Rough figures, taken from calculations and perturbed at random

At the approximate DFT-HSE06 level, the N–Mg complex (NO–MgHf) in monoclinic HfO$_{2}$ [P2$_{1}$/c, no. 14] shows an E$_{b}$ for (Mg$_{Hf}$-N$_{O}$)[2+] from Mg$_{Hf}$[0] + N$_{O}$[2+] (energy released on pairing) of 3.51 eV.
According to approximate DFT-HSE06, Al on B's site next to Si on B's site in h-BN [P63/mmc] has an E$_{b}$ for (Al$_{B}$-Si$_{B}$)[+] from Al$_{B}$[0] + Si$_{B}$[+] (energy released on pairing) of 0.66 eV.
At the approximate DFT-HSE06 level, the B–B complex (BAl–BAl) in 2H-AlN shows an E$_{b}$ for (B$_{Al}$-B$_{Al}$)[+] from B$_{Al}$[0] + B$_{Al}$[+] (energy released on pairing) of 0.85 eV.
At the approximate DFT-HSE06 level, the C–As complex (CGa–AsN) in wurtzite GaN [P6$_{3}$mc, no. 186] (remark: As_N–C_Ga(+5) may not be converged; As_N–C_Ga can rearrange into a lower defect) shows an E$_{b}$ for (As$_{N}$-C$_{Ga}$)[5+] from As$_{N}$[+] + C$_{Ga}$[2+] + 2 h⁺ (energy released on pairing) of 2.77 eV.
At the approximate DFT-r2SCAN level, Mg migration by the vacancy mechanism in Ga2O3 [C2/m] (β-phase, on Ga's site, paired with a vacancy of Ga, charge -4) (remark: The guest and the vacancy have formal charges of one sign, so they may repel, and be kept together only by the definition) shows an energy barrier for migration along [0 1 0] of 2.24 eV.
According to approximate DFT-HSE06, the vacancy–Cl complex (VZn–ClS) in cubic ZnS (remark: the host may rearrange around Cl_S–v_Zn(+1); the host may rearrange around v_Zn(+1)) has an E$_{b}$ for Fermi level at the valence band maximum (energy released on pairing) of 0.78 eV.
According to approximate DFT-HSE06, the Y–Al complex (YHf–AlSi) in zircon-type HfSiO$_{4}$ has an E$_{b}$ for neutral defects (energy released on pairing) of 0.25 eV.
According to approximate DFT-HSE06, the Zn–C complex (ZnAl–CO) in α-Al$_{2}$O$_{3}$ [R$\bar{3}$c, no. 167] (remark: C_O–Zn_Al(-2) is lower with its parts further apart) has an ε(2−/−) − E$_{v}$ of 5.22 eV.
According to approximate DFT-HSE06, C on Si's site next to interstitial F in alpha-quartz SiO2 [P3221] (remark: C_Si–F_i(+1) can rearrange into a lower defect; C_Si–F_i can rearrange into a lower defect; F_i(+1) can rearrange into a lower defect; F_i can rearrange into a lower defect) has an E$_{b}$ for (C$_{Si}$-F$_{i}$)[+] from C$_{Si}$[0] + F$_{i}$[+] (energy released on pairing) of 2 eV.
At the approximate DFT-HSE06 level, the O–O complex (O$_{i}$–O$_{i}$) in 4H-SiC shows an E$_{b}$ for Fermi level in the middle of the gap (energy released on pairing) of 1.26 eV.
At the approximate DFT-HSE06 level, the Re–Cl complex (ReMo–ClS) in 2H-MoS$_{2}$ [P6$_{3}$/mmc, no. 194] shows a donor ionization energy (0/+) of 0.65 eV.
According to approximate DFT-HSE06, Au on Si's site next to interstitial Cr in diamond cubic Si [Fd-3m] has an acceptor ionization energy (−/0) of 0.97 eV.
According to approximate DFT-HSE06, La at the Zr position (LaZr) in monoclinic ZrO$_{2}$ (remark: the host may rearrange around La_Zr(+1)) has an ε(0/+) − E$_{v}$ of 0.1 eV.
At the approximate DFT-HSE06 level, the vacancy–vacancy complex (VO–VO) in ordered Hf$_{0.5}$Zr$_{0.5}$O$_{2}$ [Pc, no. 7] (chemically ordered alloy) shows an E$_{c}$ − ε(2+/4+) of 2.06 eV.
At the approximate DFT-HSE06 level, the Nb–F complex (NbTi–FO) in anatase TiO$_{2}$ [I4$_{1}$/amd, no. 141] shows an E$_{b}$ for Fermi level in the middle of the gap (energy released on pairing) of -0.46 eV.
According to approximate DFT-r2SCAN, H$_{i}$ migration in ordered crystalline InGaZnO$_{4}$ (+1 charge state) has an energy barrier for migration along [0 1 0] of 0.28 eV.
According to approximate DFT-HSE06, the vacancy–Re complex (VW–ReW) in 2H-WS$_{2}$ [P6$_{3}$/mmc, no. 194] (remark: Re_W–v_W(-3) may not be converged) has an ε(3−/2−) − E$_{v}$ of 1.59 eV.
At the approximate DFT-HSE06 level, Zn on In's site next to a vacancy of In in bixbyite In2O3 [Ia-3] (remark: the host may rearrange around Zn_In–v_In(+2); the host may rearrange around Zn_In(+1); the host may rearrange around v_In(+1)) shows an E$_{b}$ for (Zn$_{In}$-V$_{In}$)[2+] from Zn$_{In}$[+] + V$_{In}$[+] (energy released on pairing) of 0.74 eV.